Machine-learning estimates for possibly hypothetical materials (not simulated directly):

ML-r²SCAN run on Y2MoIr2S (Cmmm) (remark: probably metallic, and in good metals electrons carry most of the heat) finished: minimum lattice contribution to the thermal conductivity = 0.718 W/(m K)
ML-r²SCAN run on Hf2Ga2InFr (I-42d, no. 122) (remark: probably metallic, and in good metals electrons carry most of the heat) finished: minimum lattice contribution to the thermal conductivity = 0.466 W/(m K)
ML-r²SCAN run on YRhWO6 (P-31c, no. 163) finished: minimum lattice contribution to the thermal conductivity = 1.28 W/(m K)
ML-r²SCAN run on Pd5Cu2Sn (I4/mmm, no. 139) (remark: probably metallic, and in good metals electrons carry most of the heat) finished: minimum lattice contribution to the thermal conductivity = 0.84 W/(m K)
ML-r²SCAN run on V3B4 (Immm, no. 71) (remark: probably metallic, and in good metals electrons carry most of the heat) finished: minimum lattice contribution to the thermal conductivity = 3.10 W/(m K)
ML-r²SCAN run on HfOsSi (P-62m) (remark: probably metallic, and in good metals electrons carry most of the heat) finished: minimum lattice contribution to the thermal conductivity = 1.01 W/(m K)
ML-r²SCAN run on ordered BaPd3As0.5Sb0.5 (C2/c, no. 15) (remark: probably metallic, and in good metals electrons carry most of the heat) finished: minimum lattice contribution to the thermal conductivity = 0.488 W/(m K)
ML-r²SCAN run on Nb2In3Si2 (R3m, no. 160) (remark: probably metallic, and in good metals electrons carry most of the heat) finished: minimum lattice contribution to the thermal conductivity = 0.718 W/(m K)
ML-r²SCAN run on Rb2AuSiSe4 (P-4m2, no. 115) finished: minimum lattice contribution to the thermal conductivity = 0.330 W/(m K)
ML-r²SCAN run on CaVF6 (C2) finished: minimum lattice contribution to the thermal conductivity = 0.744 W/(m K)
ML-r²SCAN run on Zn6Ni3Pd14Pt (I4/mmm, no. 139) (remark: probably metallic, and in good metals electrons carry most of the heat) finished: minimum lattice contribution to the thermal conductivity = 0.88 W/(m K)
ML-r²SCAN run on La3Au8 (Immm, no. 71) (remark: probably metallic, and in good metals electrons carry most of the heat) finished: minimum lattice contribution to the thermal conductivity = 0.355 W/(m K)